Machine-learning estimates, not calculations

4H-SiC (space group P63mc), Cl on C's site next to N on Si's site
functional: surrogate HSE06
remark: shallow levels aren't counted
ε(0/-1) above the valence band maximum: 2.99 eV

monoclinic HfO2 (space group P21/c), Se occupying one O site in the first coordination shell of an empty Hf lattice site
functional: ML-estimated HSE06
remark: shallow levels aren't counted
+2/0 thermodynamic level (from VBM): 2.42 eV